Estimates for ideal, clean interfaces

estimated r2SCAN+rVV10 run on film of tetragonal Ta2Si (112) on β-TeO3 (0001) (remark: this method failed a lab check: work of separation) finished: work of separation per unit area = 7.32 J/m²
estimated r2SCAN+rVV10 run on film of rhombohedral NaHF2 (01-12) on orthorhombic Ca3VN3 (010) finished: work of separation per unit area = 0.71 J/m²
estimated r2SCAN+rVV10 run on film of cubic ScAs (100) on tetragonal Ir3Si (110) finished: work of separation per unit area = 3.7 J/m²
estimated r2SCAN+rVV10 run on I4/mmm La2O2Te(101) on I4122 CdAs2(100) finished: work of separation per unit area = 0.59 J/m²
estimated r2SCAN+rVV10 run on film of cubic ZnGa2O4 (110) on orthorhombic Ag2SO4 (011) finished: work of separation per unit area = 1.09 J/m²
estimated r2SCAN+rVV10 run on I4/mmm SrGa4(112) on P42/mnm GeO2(100) (remark: this method failed a lab check: work of separation) finished: work of separation per unit area = 0.8 J/m²
estimated r2SCAN+rVV10 run on film of fcc Ni (100) on trigonal HfSe2 (0001) (remark: this method failed a lab check: work of separation) finished: work of separation per unit area = 1.37 J/m²
estimated r2SCAN+rVV10 run on film of tetragonal TaAs (001) on TiSi2 (010) [Cmcm] finished: work of separation per unit area = 4.25 J/m²